Estimates for ideal, clean interfaces

a HfSi (110)/TlCl (110) stack was studied in surrogate r2SCAN+rVV10 (remark: this method failed a lab check: work of separation), where its ideal work of separation (W_sep) equals 1.18 J/m2.

Within surrogate r2SCAN+rVV10, a Pd₃Te₂ (010)/AuZn (110) stack is found to have an ideal work of separation (W_sep) of 1.87 J/m2.

Within surrogate r2SCAN+rVV10, a Cu₃Al (100)/TiRe (111) stack is found to have an ideal work of separation (W_sep) of 3.89 J/m2.

Within surrogate r2SCAN+rVV10, Fm-3m VN(100) on Pca21 PtGeSe(010) (remark: this method failed a lab check: work of separation) is found to have an ideal work of separation (W_sep) of 1.31 J/m2.

Within surrogate r2SCAN+rVV10, a Sr (101̄1)/Ag (111) stack is found to have an ideal work of separation (W_sep) of 1.57 J/m2.

Within surrogate r2SCAN+rVV10, Fm-3m Al(111) on C2/m BiSe2(100) (remark: this method failed a lab check: work of separation) is found to have an ideal work of separation (W_sep) of 1.14 J/m2.

Within surrogate r2SCAN+rVV10, a Rh (100)/Re (101̄0) stack is found to have an ideal work of separation (W_sep) of 5.82 J/m2.

Within surrogate r2SCAN+rVV10, a CuInS₂ (110)/SrN₂O₆ (110) stack is found to have an ideal work of separation (W_sep) of 0.34 J/m2.